ML estimates for real and hypothetical materials (not simulated directly).

At the ML-r²SCAN level, MgLiGe3N5 (P21, #4) shows a theoretical density of 4.6 g/cm³.